Surrogate-model predictions

* V2AlC(0001) [P63/mmc]/TaB(111) [Cmcm] interface: ML-r2SCAN+rVV10 work of separation (WoS) 5.26 J m-2
* HfN(100) [Fm-3m]/Bi2Te3(0001) [R-3m] interface: ML-r2SCAN+rVV10 (remark: this method failed a lab check: work of separation) work of separation (WoS) 1.03 J m-2
* Ta2N(10-10) [P-31m]/ScNbO4(010) [P2/c] interface: ML-r2SCAN+rVV10 (remark: this method failed a lab check: work of separation) work of separation (WoS) 2.71 J m-2
* ZrOS(110) [P213]/Si(110) [Fd-3m] interface: ML-r2SCAN+rVV10 work of separation (WoS) 1.56 J m-2
* NdSe(100) [Fm-3m]/Sr(10-10) [P63/mmc] interface: ML-r2SCAN+rVV10 work of separation (WoS) 0.78 J m-2
* TaRu(101) [P4/mmm]/Ti5Te4(110) [I4/m] interface: ML-r2SCAN+rVV10 work of separation (WoS) 2.04 J m-2
* Mg(0001) [P63/mmc]/W(111) [Pm-3n] interface: ML-r2SCAN+rVV10 work of separation (WoS) 3.08 J m-2
* P6/mmm MgB2(10-11) on I41/amd Mo2N(001): ML-r2SCAN+rVV10 work of separation (WoS) 3.09 J m-2
* NbRu(111) [P4/mmm]/Au(110) [Fm-3m] interface: ML-r2SCAN+rVV10 work of separation (WoS) 3.94 J m-2
* W(111) [Pm-3n]/Co2Al9(101) [P21/c] interface: ML-r2SCAN+rVV10 work of separation (WoS) 4.9 J m-2
* CaTe(100) [Fm-3m]/Cs2TeCl6(100) [Fm-3m] interface: ML-r2SCAN+rVV10 work of separation (WoS) 0.17 J m-2
* PrCd(110) [Pm-3m]/MoC(11-20) [P-6m2] interface: ML-r2SCAN+rVV10 work of separation (WoS) 2.86 J m-2
* P63/mmc Mo2GaC(0001) on P4/nmm CuMnAs(001): ML-r2SCAN+rVV10 work of separation (WoS) 4.41 J m-2
* Ba2PbO4(110) [I4/mmm]/BaAu2P4(001) [Fddd] interface: ML-r2SCAN+rVV10 work of separation (WoS) 1.48 J m-2
* Ti6Ge5(010) [Ibam]/TiSi2(021) [Cmcm] interface: ML-r2SCAN+rVV10 work of separation (WoS) 3.09 J m-2
* P4/nmm AgLaOS(001) on P21/c Ca3WO6(001): ML-r2SCAN+rVV10 work of separation (WoS) 1.48 J m-2
* NiSb2(010) [Pnnm]/Cu2CdSnTe4(101) [I-42m] interface: ML-r2SCAN+rVV10 (remark: this method failed a lab check: work of separation) work of separation (WoS) 0.69 J m-2
* Pt2Si(101) [I4/mmm]/Nb2Se(001) [C2/m] interface: ML-r2SCAN+rVV10 work of separation (WoS) 1.67 J m-2
* Pbam Ti9Se2(100) on R-3m RbLuS2(0001): ML-r2SCAN+rVV10 (remark: this method failed a lab check: work of separation) work of separation (WoS) 0.34 J m-2
* LaGaO3(001) [Pnma]/VFeSb(110) [F-43m] interface: ML-r2SCAN+rVV10 work of separation (WoS) 2.28 J m-2
* YPd3(111) [Pm-3m]/V3Ge(111) [Pm-3n] interface: ML-r2SCAN+rVV10 work of separation (WoS) 3.3 J m-2
* UO3(110) [Pm-3m]/CdS(110) [F-43m] interface: ML-r2SCAN+rVV10 work of separation (WoS) 0.96 J m-2
* Fe2B(001) [I4/mcm]/TeO3(01-12) [R-3c] interface: ML-r2SCAN+rVV10 (remark: this method failed a lab check: work of separation) work of separation (WoS) 5.03 J m-2
* Ti3InN(100) [Pm-3m]/FeSe2(101) [Pnnm] interface: ML-r2SCAN+rVV10 (remark: this method failed a lab check: work of separation) work of separation (WoS) 2.7 J m-2